crystal, functional, remark, electron barrier [eV]
ML arsenene contacted by NiSi2(111), ML-r2SCAN+rVV10 with HSE06 band edges, this method failed a lab check, 0.8
ML GaS contacted by CoSi2(111), ML-r2SCAN+rVV10 with HSE06 band edges, this method failed a lab check, 1.6
ML MoTe2 contacted by Sc(0001), ML-r2SCAN+rVV10 with HSE06 band edges, this method failed a lab check, 0.6
ML HfS2 contacted by Cu(111), ML-r2SCAN+rVV10 with HSE06 band edges, this method failed a lab check, 0.3
ML BiOI contacted by Tl(10-10), ML-r2SCAN+rVV10 with HSE06 band edges, this method failed a lab check, -0.5
ML PtTe2 contacted by graphite, ML-r2SCAN+rVV10 with HSE06 band edges, this method failed a lab check, 0.6
monolayer MoTe2 on Pt(100), ML-r2SCAN+rVV10 with HSE06 band edges, this method failed a lab check, 0.8
ML HfS2 contacted by PdBi2, ML-r2SCAN+rVV10 with HSE06 band edges, this method failed a lab check, 0.2
ML MoTe2 contacted by NbC(100), ML-r2SCAN+rVV10 with HSE06 band edges, this method failed a lab check, 0.3
monolayer BiOI on Au(110), ML-r2SCAN+rVV10 with HSE06 band edges, this method failed a lab check, -0.4
ML BiOCl contacted by ZrSiSe, ML-r2SCAN+rVV10 with HSE06 band edges, this method failed a lab check, 0.2
ML MoSSe (Se side down) contacted by Ti2CCl2, ML-r2SCAN+rVV10 with HSE06 band edges, this method failed a lab check, 1.1